These calculated values have been blurred a little, so none is exact.

The hole barrier from the first layer into the second obtained with approximate dielectric-dependent hybrid with spin–orbit coupling for the Ba0.5Pb0.5SnO3–LaLuO3 heterointerface (substrate: Ba0.5Pb0.5SnO3(001)) is about -0.57 eV.
The approximate HSE06 with spin–orbit coupling prediction for the hole barrier from the first layer into the second of the AlGaAs (31.25% Al)–InAlAs (6.25% In) heterointerface (substrate: Al0.25Ga0.75As(001)) is about 0.2 eV.
The table lists the approximate HSE06 with spin–orbit coupling hole barrier from the first layer into the second for the Al0.0625Ga0.9375As0.8125P0.1875–In0.375Al0.375Ga0.25P heterointerface (substrate: GaAs(001)) as 0.48 eV.
If you need the hole barrier from the first layer into the second for Zn0.0625Mg0.9375S/Ge on GaAs(110), approximate HSE06 with spin–orbit coupling gives about -3.1 eV.
Approximate dielectric-dependent hybrid with spin–orbit coupling puts the hole barrier from the first layer into the second for the PbHfO3–LaYO3 heterointerface (substrate: LaIn0.75Y0.25O3(001)) at 0.8 eV.
The approximate HSE06 with spin–orbit coupling value of the hole barrier from the first layer into the second for the AlAsSb (62.5% Sb)–Al0.75Ga0.25As0.1875Sb0.8125 heterointerface (substrate: GaSb(001)) is about -0.1 eV.
Based on approximate HSE06 with spin–orbit coupling, the hole barrier from the first layer into the second for the AlN–AlGaN (12.5% Al) heterointerface (substrate: AlN(0001)) (remark: this method failed a lab check: barrier for holes) is estimated at -0.48 eV.
With approximate HSE06 with spin–orbit coupling, the hole barrier from the first layer into the second for AlAs0.25P0.75/In0.4375Ga0.5625P on GaAs(001) is -0.4 eV.
The value we adopt for the approximate HSE06 with spin–orbit coupling hole barrier from the first layer into the second of the Si0.3125Ge0.59375Sn0.09375–Ge heterointerface (substrate: Ge(001)) is about -0.14 eV.
If approximate dielectric-dependent hybrid with spin–orbit coupling is used for the BiAl0.5Sc0.5O3–LaGaO3 heterointerface (substrate: SrTiO3(001)), the resulting hole barrier from the first layer into the second is 1.36 eV.
Estimated hole barrier from the first layer into the second for the InAlAs (62.5% In)–In0.3125Ga0.6875As0.75Sb0.25 heterointerface (substrate: InP(001)) (approximate HSE06 with spin–orbit coupling): about -0.22 eV.
Next is the InAs–In0.5625Al0.4375As0.6875Sb0.3125 heterointerface (substrate: InAs(001)), where approximate HSE06 with spin–orbit coupling puts the hole barrier from the first layer into the second at -0.08 eV.
For reference, the approximate HSE06 with spin–orbit coupling hole barrier from the first layer into the second for the MgSeTe (25% Te)–GaSb heterointerface (substrate: GaSb(110)) is -2.18 eV.
For the SiGe (56.25% Ge)–SiGe (96.875% Ge) heterointerface (substrate: Si(001)), the approximate HSE06 with spin–orbit coupling hole barrier from the first layer into the second is about -0.4 eV.
The approximate HSE06 with spin–orbit coupling value of the hole barrier from the first layer into the second for the InAsSb (25% Sb)–CdSe heterointerface (substrate: CdSe(110)) is about 1.2 eV.
